ML estimates for real and hypothetical materials (not calculations):

Calculations on Na5TaS4Br2 in Amm2 with ML-r2SCAN+rVV10 yield a bulk modulus of 23.9 GPa.